Formula & Symmetry & Case & Functional & Result \\
\hline
Na$_{2}$ZnSnTe$_{4}$ (100) surface & I$\bar{4}$ & - & an ML model of the study of adsorption in HSE06 (starting from r²SCAN's structures) & ΔE$_{ads}$(CO) at the HSE06 level -0.19 eV \\
La8Mg & I4/mmm & (116) surface & ML-RPBE & energy of adsorption of CO (GGA-RPBE) -2.17 eV \\
In$_{2}$Po$_{3}$ (110) surface & Imm2 & - & ML-RPBE & DFT-RPBE adsorption energy E$_{ads}$ of H 0.63 eV \\
LaScCu4 & F-43m & (110) surface & ML-RPBE & DFT-RPBE adsorption energy E$_{ads}$ of N -1.58 eV \\
YHfV$_{4}$N$_{6}$ (110) surface & Cmmm & - & ML-RPBE & DFT-RPBE adsorption energy E$_{ads}$ of O -1.15 eV \\
Zn$_{7}$AlO$_{12}$ (0001) surface & R$\bar{3}$ & - & an ML model of the study of adsorption in HSE06 (starting from r²SCAN's structures) & hybrid-DFT (HSE06) adsorption energy for *H -2.32 eV \\
Ho$_{5}$Ge$_{2}$Te$_{2}$ (100) surface & Cmce & - & an ML model of the study of adsorption in HSE06 (starting from r²SCAN's structures) & hybrid-DFT (HSE06) adsorption energy for *O -2.73 eV \\
Nb$_{2}$GaRu (110) surface & Fm$\bar{3}$m & - & ML-r2SCAN & ΔE_O* (r2SCAN) -2.21 eV \\
MnCoGa (110) surface & I4mm & - & ML-RPBE & energy of adsorption of CH$_{3}$ (GGA-RPBE) 0.92 eV \\
Ni3FeS4 & P-43m & (110) surface & ML-r2SCAN & ΔE_N* (r2SCAN) 1.13 eV \\
Sr$_{2}$Th$_{2}$C$_{5}$ (010) surface & Pbam & - & ML-r2SCAN & ΔE_F* (r2SCAN) -3.09 eV \\
Mg4RhAu & C2/c & (010) surface & ML-r2SCAN & ΔE_C* (r2SCAN) 3.30 eV \\
MgPdO$_{3}$ (01$\bar{1}$2) surface & R$\bar{3}$ & - & ML-RPBE & DFT-RPBE adsorption energy E$_{ads}$ of C 3.01 eV \\
CoPd$_{5}$Pb$_{4}$Se$_{2}$S$_{2}$ (1$\bar{1}$0) surface & P$\bar{1}$ & - & an ML model of the study of adsorption in HSE06+D4 (starting from r²SCAN+rVV10's structures) & HSE06+D4 adsorption energy of hydrogen -0.04 eV \\
Ba$_{3}$Au$_{4}$Ge$_{2}$ (310) surface & C2/m & - & ML-RPBE & DFT-RPBE adsorption energy E$_{ads}$ of O -0.85 eV \\
Mg$_{3}$Pt$_{4}$Ga (114) surface & I4/mmm & - & ML-RPBE & DFT-RPBE adsorption energy E$_{ads}$ of S -1.17 eV \\
SrCuAs (111) surface & C2/c & - & ML-RPBE & energy of adsorption of CO (GGA-RPBE) -0.73 eV \\
HfZr$_{2}$Ge$_{3}$ (10$\bar{1}$2) surface & P$\bar{3}$m1 & - & ML-r2SCAN & r2SCAN-calculated adsorption energy E$_{ads}$ for OH -1.20 eV \\
Ba$_{4}$Ir (110) surface & I4$_{1}$/amd & - & an ML model of the study of adsorption in HSE06 (starting from r²SCAN's structures) & hybrid-DFT (HSE06) adsorption energy for *O -1.77 eV \\
Zr$_{2}$O$_{3}$ (01$\bar{1}$2) surface & R$\bar{3}$c & - & an ML model of the study of adsorption in HSE06+D4 (starting from r²SCAN's structures) & HSE06+D4 adsorption energy of hydrogen -0.57 eV \\
Sb$_{3}$Te$_{2}$Se$_{2}$ (20$\bar{1}$) surface & C2/m & - & an ML model of the study of adsorption in HSE06 (starting from r²SCAN's structures) & hybrid-DFT (HSE06) adsorption energy for *Cl -0.36 eV \\
HfFe$_{2}$ (10$\bar{1}$1) surface & P6/mmm & - & ML-RPBE & DFT-RPBE adsorption energy E$_{ads}$ of O -2.24 eV \\
double perovskite Ba$_{2}$ZnUO$_{6}$ (110) surface & - & - & an ML model of the study of adsorption in HSE06 (starting from r²SCAN's structures) & hybrid-DFT (HSE06) adsorption energy for *H -0.80 eV \\
Fe5Tc2 & R-3m & (11-20) surface & an ML model of the study of adsorption in HSE06 (starting from r²SCAN's structures) & ΔE$_{ads}$(CO) at the HSE06 level -2.09 eV \\
ZrScH$_{3}$ (010) surface & Cmcm & - & ML-RPBE & DFT-RPBE adsorption energy E$_{ads}$ of H -0.16 eV \\
SnPt$_{3}$ (111) surface & Pm$\bar{3}$m & - & an ML model of the study of adsorption in HSE06 (starting from r²SCAN's structures) & hybrid-DFT (HSE06) adsorption energy for *O 1.59 eV \\
Mn$_{2}$Si$_{3}$ (0001) surface & P$\bar{3}$m1 & - & ML-RPBE & DFT-RPBE adsorption energy E$_{ads}$ of N -0.13 eV \\
MgZrO3 & R-3 & (11-20) surface & an ML model of the study of adsorption in HSE06 (starting from r²SCAN's structures) & hybrid-DFT (HSE06) adsorption energy for *F 0.71 eV \\
HfPd$_{6}$Pb (111) surface & P4/mmm & - & ML-RPBE & DFT-RPBE adsorption energy E$_{ads}$ of H -0.53 eV \\
PdRh$_{3}$ (001) surface & P4/mmm & - & ML-RPBE & DFT-RPBE adsorption energy E$_{ads}$ of O 0.83 eV \\
SrPtSnGe$_{2}$ (101) surface & Pmma & - & ML-r2SCAN & r2SCAN-calculated adsorption energy E$_{ads}$ for CH$_{3}$ 0.43 eV \\
YRh$_{2}$B$_{2}$ (110) surface & Fddd & - & an ML model of the study of adsorption in HSE06 (starting from r²SCAN's structures) & hybrid-DFT (HSE06) adsorption energy for *Cl -2.12 eV \\